Compound; Space group; System; Theory; Remark; Result
triclinic C14H12N2O5; P-1; -; ML-r2SCAN+rVV10; -; E_f -0.22 eV atom⁻¹
MgxZn1−xO (x = 0.125)–AlxGa1−xN (x = 0.125) heterointerface on a (0001) GaN substrate; -; -; ML-HSE06+SOC; this method failed a lab check; barrier height for electrons going from Mg0.125Zn0.875O to Al0.125Ga0.875N 0.33 eV
TaS3; P-1; Ru on S's site; ML-HSE06; further charges may be stable; (0/−1) thermodynamic transition level above the valence band edge 0.88 eV
(0001)-oriented trigonal Mg2Al2S5 surface; P-3m1; -; ML-r2SCAN; -; E_vac − E_VBM 5.65 eV